Estimated by a model fitted to DFT

Crystal & Symmetry & System & Functional & Remark & Result \\
\hline
m-HfO2 & - & interstitial F atom as a nearest neighbour of the As-on-Hf substitution & surrogate HSE06 & shallow levels aren't counted & transition level below conduction band (-2/-4) 0.64 eV \\
InGaZnO4 & P2/m & Al on In's site next to Sb on Zn's site, an ordered alloy & ML-estimated HSE06 & shallow levels aren't counted & energy of the +2/+1 transition below the conduction band bottom 0.88 eV \\
wurtzite ZnO & - & Hf_Zn-N_O pair & ML-estimated HSE06 & shallow levels aren't counted & +2/+1 transition level relative to the CBM (downward) 2.44 eV \\
wurtzite GaN & P63mc & nearest-neighbour configuration of interstitial Li and F on the N sublattice & surrogate HSE06 & shallow levels aren't counted & depth of the +3/+1 level below the CBM 1.24 eV \\